Values estimated by a neural network for materials that may not exist.

With an ML model of the study of a defect (r2SCAN, against HSE06's band edges), we obtain for the N interstitial in Y3InO6 (R-3, #148) (remark: further charges may be stable) a defect formation enthalpy at mid-gap E_F under the growth conditions most favourable to the defect of 5.12 eV.

Calculations on F on the Se site in Cu2HgSiSe3S (Cm, #8) (in the growth regime where the defect forms most readily) with ML-r2SCAN with HSE06 band edges (remark: further charges may be stable) yield an energy of defect formation with the Fermi level at the gap centre of 1.01 eV.